# Predictions of a model fitted to DFT for possibly hypothetical materials (not first-principles results)

| Crystal | Symmetry | Case | Method | Remark | Result |
|---|---|---|---|---|---|
| a-SiO2/GdO_x/a-HfO2 (10.9×10¹⁴ Gd atoms/cm² in the interlayer) | - | - | ML-r²SCAN | a learned potential made the glass; this method failed a lab check; the HfO2 is largely crystalline | threshold shift -0.45 V |
| P63/mmc Ti2AlC(0001) on a Fm-3m TaCe(100) substrate | - | - | ML-r2SCAN+rVV10 | this method failed a lab check | work of separation 3.1 J/m² |
| GaMgBO4 | I-4 | (321) slab | ML-r²SCAN | - | ionization potential 6.8 eV |
| Fm-3m HfN(100) on top of R-3m KYO2(0001) | - | - | ML-r2SCAN+rVV10 with HSE06 band edges | this method failed a lab check | electron barrier 4.5 eV |
| a-TiBiInOx (Ti:Bi:In = 37:35:28) | - | - | ML-r²SCAN | a learned potential made the glass | static dielectric constant 25 |
| Na4HgAs2 | R-3m | Cd on As's site, in the growth that favours it most | ML-r2SCAN+rVV10 with HSE06 band edges | further charges may be stable | formation energy with Fermi level in mid gap 1.4 eV |
| Zn3PtSr2 | Pmm2 | Va_Zn migration, path: the easiest | ML-r2SCAN on a learned potential's paths | - | migration barrier 0.8 eV |
| Ga4SnAs2S | I-42m | - | ML-HSE | - | estimated band gap 1.0 eV |
| Na2ThTeO6 | P-31c | - | ML-HSE | - | electronic permittivity 3.2 |
| Mn36CdSi9Ni3 | P4mm | - | ML-r²SCAN | - | estimated band gap 0.0 eV |
| Al3Sc(111) on NbN(001) | - | - | ML-r2SCAN+rVV10 | this method failed a lab check | work of separation 1.8 J/m² |
| In3ScS6 | P21/m | - | ML-r²SCAN | - | mean linear thermal expansion at 300 K 13 ppm/K |
| Ca9Si5 | P63/m | Ca-on-Si antisite defect (CaSi), optimal growth conditions for forming the defect | ML-r2SCAN with HSE06 band edges | further charges may be stable | formation energy with Fermi level in mid gap 2.2 eV |
| Zr3Pd2V | P-43m | - | ML-r²SCAN | - | formation energy -0.4 eV/atom |
| Sr2O5S | I4/mcm | (102) slab | ML-r²SCAN | - | ionization potential 4.6 eV |
| CuSi5O12 | P2 | - | ML-r2SCAN+U | - | estimated band gap 0.8 eV |
| In2Li2SeS3 | C2 | - | ML-r2SCAN+rVV10 | - | formation energy -1.1 eV/atom |
| MoW3Se2S6 | P21/m | - | ML-r2SCAN and r2SCAN+rVV10 | - | electronic permittivity 11 |
| MgCoFe2Ti3As6O24 | P1 | - | ML-r2SCAN+U | - | formation energy -2.0 eV/atom |
| MgWO4·H2O | Pnma | (210) slab, from the bulk band edges | ML-HSE | - | ionization potential 8.9 eV |
| Au(111) on LiF(001) | - | - | ML-r2SCAN+rVV10 with HSE06 band edges | - | electron barrier 6.6 eV |
| ZrN0.52S1.22 in contact with GaN | - | - | ML-r2SCAN with hybrid band edges | a learned potential made the glass; this method failed a lab check | electron barrier 0.5 eV |
| HfZnCs2Te4 | C2/c | vacant Cs site (VCs) | ML-DD-RSH-CAM | further charges may be stable | transition level above valence band (0/-1) 0.4 eV |
| I in Cu at 450 K | - | - | ML-r²SCAN | - | free energy of segregation to grain boundaries -1.3 eV |
| ZnBe8N6 | P63/mcm | (11-20) slab | ML-r²SCAN | - | ionization potential 4.9 eV |
| film of crystalline Ta3YN4 on ZrO2, interfacial oxygen 7 nm⁻² | - | - | ML-r²SCAN | a learned potential made the glass; this method failed a lab check | effective work function 4.2 eV |
| Y0.5La0.5LuO3/AgNbO3 heterojunction, strained to LaScO3 (001) | - | - | an ML model of a dielectric-dependent hybrid+SOC | this method failed a lab check | hole barrier from the first layer into the second -0.4 eV |
| Ga0.875Al0.125As/Al0.6875In0.3125P heterojunction, strained to GaP (001) | - | - | ML-HSE06+SOC | this method failed a lab check | hole barrier from the first layer into the second 0.9 eV |
| ZnDyRbTe3 | Cmcm | (100) slab, from the bulk band edges | ML-r2SCAN+rVV10 | 4f levels left out | ionization potential 4.7 eV |
| I4/mmm TiAl3(101) on an Amm2 BaTiO3(100) substrate | - | - | ML-r2SCAN+rVV10 | this method failed a lab check | work of separation 2.4 J/m² |
| Pnma LaGaO3(100) on P63/mmc MoS2(0001) | - | - | ML-r2SCAN+rVV10 with HSE06 band edges | - | valence offset (film less substrate) -1.8 eV |
| Ga(010) on CaMoO4(112) | - | - | ML-r2SCAN+rVV10 with HSE06 band edges | - | electron barrier 0.6 eV |